ML estimates for known or invented materials (not simulated directly):

- interface of InₓGa₁₋ₓP (x = 0.75) with Al₀.₃₇₅Ga₀.₆₂₅As₀.₈₁₂₅P₀.₁₈₇₅, coherently strained to (001)-oriented AlAs₀.₃₁₂₅P₀.₆₈₇₅: ML-HSE06+SOC (remark: this method failed a lab check) conduction band step from In₀.₇₅Ga₀.₂₅P to Al₀.₃₇₅Ga₀.₆₂₅As₀.₈₁₂₅P₀.₁₈₇₅ 0.27 eV
- interface of InₓGa₁₋ₓP (x = 0.8125) with In₀.₅Al₀.₁₂₅Ga₀.₃₇₅As, coherently strained to (001)-oriented InP: ML-HSE06+SOC (remark: this method failed a lab check) conduction band step from In₀.₈₁₂₅Ga₀.₁₈₇₅P to In₀.₅Al₀.₁₂₅Ga₀.₃₇₅As -0.22 eV
- Si0.75Ge0.25/Si0.4375Ge0.5625 on Si0.625Ge0.375(001): ML-HSE06+SOC (remark: this method failed a lab check) conduction band step from Si₀.₇₅Ge₀.₂₅ to Si₀.₄₃₇₅Ge₀.₅₆₂₅ 0.23 eV
- interface of InₓAl₁₋ₓAs (x = 0.75) with InₓGa₁₋ₓP (x = 0.875), coherently strained to (110)-oriented InP: ML-HSE06+SOC (remark: this method failed a lab check) conduction band step from In₀.₇₅Al₀.₂₅As to In₀.₈₇₅Ga₀.₁₂₅P 0.03 eV
- In0.625Ga0.375As/Al0.25Ga0.75As0.0625Sb0.9375 on InP(001): ML-HSE06+SOC (remark: this method failed a lab check) conduction band step from In₀.₆₂₅Ga₀.₃₇₅As to Al₀.₂₅Ga₀.₇₅As₀.₀₆₂₅Sb₀.₉₃₇₅ 1.00 eV
- interface of InₓGa₁₋ₓAs (x = 0.5625) with CdS₁₋ₓSeₓ (x = 0.5), coherently strained to (110)-oriented GaSb: ML-HSE06+SOC (remark: this method failed a lab check) conduction band step from In₀.₅₆₂₅Ga₀.₄₃₇₅As to CdS₀.₅Se₀.₅ 0.36 eV
- interface of GaAs with AlAs₀.₄₃₇₅P₀.₃₁₂₅Sb₀.₂₅, coherently strained to (001)-oriented GaAs₀.₁₂₅P₀.₈₇₅: ML-HSE06+SOC (remark: this method failed a lab check) conduction band step from GaAs to AlAs₀.₄₃₇₅P₀.₃₁₂₅Sb₀.₂₅ -0.54 eV
- GaAs/Si0.25Ge0.75 on AlAs(001): ML-HSE06+SOC (remark: this method failed a lab check) conduction band step from GaAs to Si₀.₂₅Ge₀.₇₅ 0.00 eV
- interface of GaAs₁₋ₓSbₓ (x = 0.5) with Al₀.₄₃₇₅Ga₀.₅₆₂₅As₀.₂₅Sb₀.₇₅, coherently strained to (001)-oriented GaSb: ML-HSE06+SOC (remark: this method failed a lab check) conduction band step from GaAs₀.₅Sb₀.₅ to Al₀.₄₃₇₅Ga₀.₅₆₂₅As₀.₂₅Sb₀.₇₅ 0.59 eV
- interface of GaAs₁₋ₓSbₓ (x = 0.6875) with GaP, coherently strained to (001)-oriented In₀.₂₅Ga₀.₇₅Sb: ML-HSE06+SOC (remark: this method failed a lab check) conduction band step from GaAs₀.₃₁₂₅Sb₀.₆₈₇₅ to GaP -0.24 eV
- interface of InAs₁₋ₓPₓ (x = 0.125) with Al₀.₈₇₅Ga₀.₁₂₅As₀.₂₅Sb₀.₇₅, coherently strained to (001)-oriented AlAs₀.₄₃₇₅Sb₀.₅₆₂₅: ML-HSE06+SOC (remark: this method failed a lab check) conduction band step from InAs₀.₈₇₅P₀.₁₂₅ to Al₀.₈₇₅Ga₀.₁₂₅As₀.₂₅Sb₀.₇₅ 1.13 eV
- interface of Ge with InₓGa₁₋ₓP (x = 0.6875), coherently strained to (001)-oriented InP: ML-HSE06+SOC (remark: this method failed a lab check) conduction band step from Ge to In₀.₆₈₇₅Ga₀.₃₁₂₅P 0.27 eV
- interface of AlₓGa₁₋ₓP (x = 0.8125) with GaP, coherently strained to (110)-oriented Ge: ML-HSE06+SOC (remark: this method failed a lab check) conduction band step from Al₀.₈₁₂₅Ga₀.₁₈₇₅P to GaP 0.21 eV
- interface of InP with In₀.₅Al₀.₁₂₅Ga₀.₃₇₅As₀.₆₈₇₅Sb₀.₃₁₂₅, coherently strained to (001)-oriented In₀.₁₂₅Al₀.₈₇₅Sb: ML-HSE06+SOC (remark: this method failed a lab check) conduction band step from InP to In₀.₅Al₀.₁₂₅Ga₀.₃₇₅As₀.₆₈₇₅Sb₀.₃₁₂₅ -0.12 eV
- interface of InₓGa₁₋ₓP (x = 0.0625) with GaAs₁₋ₓPₓ (x = 0.5625), coherently strained to (001)-oriented Si₀.₈₇₅Ge₀.₁₂₅: ML-HSE06+SOC (remark: this method failed a lab check) conduction band step from In₀.₀₆₂₅Ga₀.₉₃₇₅P to GaAs₀.₄₃₇₅P₀.₅₆₂₅ 0.09 eV
- interface of InₓAl₁₋ₓAs (x = 0.6875) with InAs, coherently strained to (110)-oriented Ge: ML-HSE06+SOC (remark: this method failed a lab check) conduction band step from In₀.₆₈₇₅Al₀.₃₁₂₅As to InAs -0.42 eV
- interface of Si₁₋ₓGeₓ (x = 0.46875) with Si₁₋ₓGeₓ (x = 0.28125), coherently strained to (001)-oriented Si₀.₇₁₈₇₅Ge₀.₂₈₁₂₅: ML-HSE06+SOC (remark: this method failed a lab check) conduction band step from Si₀.₅₃₁₂₅Ge₀.₄₆₈₇₅ to Si₀.₇₁₈₇₅Ge₀.₂₈₁₂₅ -0.11 eV
- interface of ZnₓCd₁₋ₓSe (x = 0.5625) with ZnₓMg₁₋ₓSe (x = 0.4375), coherently strained to (001)-oriented InP: ML-HSE06+SOC (remark: this method failed a lab check) conduction band step from Zn₀.₅₆₂₅Cd₀.₄₃₇₅Se to Zn₀.₄₃₇₅Mg₀.₅₆₂₅Se 0.63 eV
- interface of In₀.₅₆₂₅Al₀.₂₅Ga₀.₁₈₇₅As with MgSe₁₋ₓTeₓ (x = 0.1875), coherently strained to (001)-oriented GaSb: ML-HSE06+SOC (remark: this method failed a lab check) conduction band step from In₀.₅₆₂₅Al₀.₂₅Ga₀.₁₈₇₅As to MgSe₀.₈₁₂₅Te₀.₁₈₇₅ 1.01 eV
- interface of HgₓCd₁₋ₓTe (x = 0.125) with ZnₓCd₁₋ₓTe (x = 0.4375), coherently strained to (110)-oriented CdTe: ML-HSE06+SOC (remark: this method failed a lab check) conduction band step from Hg₀.₁₂₅Cd₀.₈₇₅Te to Zn₀.₄₃₇₅Cd₀.₅₆₂₅Te 0.19 eV
- interface of AlP with AlₓGa₁₋ₓAs (x = 0.5), coherently strained to (001)-oriented InP: ML-HSE06+SOC (remark: this method failed a lab check) conduction band step from AlP to Al₀.₅Ga₀.₅As 0.48 eV
- interface of Si₁₋ₓSnₓ (x = 0.0625) with Si₀.₄₆₈₇₅Ge₀.₄₆₈₇₅Sn₀.₀₆₂₅, coherently strained to (110)-oriented Ge: ML-HSE06+SOC (remark: this method failed a lab check) conduction band step from Si₀.₉₃₇₅Sn₀.₀₆₂₅ to Si₀.₄₆₈₇₅Ge₀.₄₆₈₇₅Sn₀.₀₆₂₅ 0.26 eV
- interface of GaAs₁₋ₓPₓ (x = 0.375) with GaP, coherently strained to (001)-oriented GaAs: ML-HSE06+SOC (remark: this method failed a lab check) conduction band step from GaAs₀.₆₂₅P₀.₃₇₅ to GaP -0.19 eV
- interface of HgₓMg₁₋ₓS (x = 0.1875) with Hg₀.₂₅Zn₀.₅Cd₀.₂₅S, coherently strained to (110)-oriented GaAs: ML-HSE06+SOC (remark: this method failed a lab check) conduction band step from Hg₀.₁₈₇₅Mg₀.₈₁₂₅S to Hg₀.₂₅Zn₀.₅Cd₀.₂₅S -0.59 eV
- Si0.21875Ge0.78125/Si0.34375Ge0.65625 on Si(110): ML-HSE06+SOC (remark: this method failed a lab check) conduction band step from Si₀.₂₁₈₇₅Ge₀.₇₈₁₂₅ to Si₀.₃₄₃₇₅Ge₀.₆₅₆₂₅ 0.01 eV
- In0.3125Ga0.6875Sb/In0.5Ga0.5Sb on GaSb(001): ML-HSE06+SOC (remark: this method failed a lab check) conduction band step from In₀.₃₁₂₅Ga₀.₆₈₇₅Sb to In₀.₅Ga₀.₅Sb 0.01 eV
- In0.875Ga0.125As0.375P0.625/In0.3125Ga0.6875As on In0.875Al0.125As(001): ML-HSE06+SOC (remark: this method failed a lab check) conduction band step from In₀.₈₇₅Ga₀.₁₂₅As₀.₃₇₅P₀.₆₂₅ to In₀.₃₁₂₅Ga₀.₆₈₇₅As -0.17 eV
- interface of InₓGa₁₋ₓAs (x = 0.875) with InP, coherently strained to (110)-oriented InAs: ML-HSE06+SOC (remark: this method failed a lab check) conduction band step from In₀.₈₇₅Ga₀.₁₂₅As to InP 0.33 eV
- interface of CdₓMg₁₋ₓS (x = 0.75) with In₀.₂₅Al₀.₅₆₂₅Ga₀.₁₈₇₅As₀.₆₂₅Sb₀.₃₇₅, coherently strained to (001)-oriented GaAs₀.₅₆₂₅Sb₀.₄₃₇₅: ML-HSE06+SOC (remark: this method failed a lab check) conduction band step from Cd₀.₇₅Mg₀.₂₅S to In₀.₂₅Al₀.₅₆₂₅Ga₀.₁₈₇₅As₀.₆₂₅Sb₀.₃₇₅ 0.63 eV
- interface of InₓAl₁₋ₓAs (x = 0.5625) with GaAs₀.₁₈₇₅P₀.₁₈₇₅Sb₀.₆₂₅, coherently strained to (001)-oriented InAs: ML-HSE06+SOC (remark: this method failed a lab check) conduction band step from In₀.₅₆₂₅Al₀.₄₃₇₅As to GaAs₀.₁₈₇₅P₀.₁₈₇₅Sb₀.₆₂₅ 0.07 eV
- GaAs/Al0.3125Ga0.6875P on GaP(001): ML-HSE06+SOC (remark: this method failed a lab check) conduction band step from GaAs to Al₀.₃₁₂₅Ga₀.₆₈₇₅P -0.11 eV
- Ge0.9375Sn0.0625/B0.40625Ge0.59375 on Si0.75Ge0.25(001): ML-HSE06+SOC (remark: this method failed a lab check) conduction band step from Ge₀.₉₃₇₅Sn₀.₀₆₂₅ to B₀.₄₀₆₂₅Ge₀.₅₉₃₇₅ 0.06 eV